Estimated by a model fitted to DFT

{"formula": "Pm-3m LaPb3(110) on P-3m1 ZrTe2(0001)", "xc": "surrogate r²SCAN+rVV10", "ideal work of separation [J m-2]": 0.84}
{"formula": "Pa(110)/CuAl(10-1)", "xc": "surrogate r²SCAN+rVV10", "ideal work of separation [J m-2]": 3.05}
{"formula": "FeNi3(110)/TaN(10-11) [P-6m2]", "xc": "surrogate r²SCAN+rVV10", "ideal work of separation [J m-2]": 4.2}
{"formula": "Fm-3m RbI(110) on P63/mmc LiO(11-20)", "xc": "surrogate r²SCAN+rVV10", "ideal work of separation [J m-2]": 0.55}
{"formula": "Nb3Si2(100)/Ba3As2O8(0001)", "xc": "surrogate r²SCAN+rVV10", "remark": "this method failed a lab check: work of separation", "ideal work of separation [J m-2]": 1.04}
{"formula": "tetragonal BaTiO3(210)/CdSnAs2(110)", "xc": "surrogate r²SCAN+rVV10", "ideal work of separation [J m-2]": 0.85}
{"formula": "Nd2O3(0001)/RbLuS2(0001)", "xc": "surrogate r²SCAN+rVV10", "ideal work of separation [J m-2]": 0.24}
{"formula": "MoB2(01-12)/NdPt2(110)", "xc": "surrogate r²SCAN+rVV10", "ideal work of separation [J m-2]": 3.13}